Formula & Symmetry & Theory & Predicted band gap [eV] \\
\hline
BeSi$_{2}$Te & R3m, no. 160 & ML-r2SCAN+rVV10 & 0.61 \\